Formula & Functional & Unrelaxed work of separation W$_{sep}$ [J/m2] \\
\hline
monolayer SnO on NiTe2 & ML-r2SCAN+rVV10 & 0.26 \\
Hf(0001)/1L-MoSSe (Se side down) & ML-r2SCAN+rVV10 & 2.12 \\
Al(111)/1L-α-In$_{2}$Se$_{3}$ (tetrahedral In down) & ML-r2SCAN+rVV10 & 0.32 \\
Cu(100)/1L-SnS$_{2}$ & ML-r2SCAN+rVV10 & 3.89 \\
WSi$_{2}$(110)/1L-Sb$_{2}$Te$_{3}$ & ML-r2SCAN+rVV10 & 1.38 \\
Pt$_{3}$Sn(111)/1L-PtTe$_{2}$ & ML-r2SCAN+rVV10 & 1.41 \\
CoSi$_{2}$(111)/1L-Sb$_{2}$Te$_{3}$ & ML-r2SCAN+rVV10 & 0.66 \\
NiSi$_{2}$(110)/1L-ZrS$_{2}$ & ML-r2SCAN+rVV10 & 0.39 \\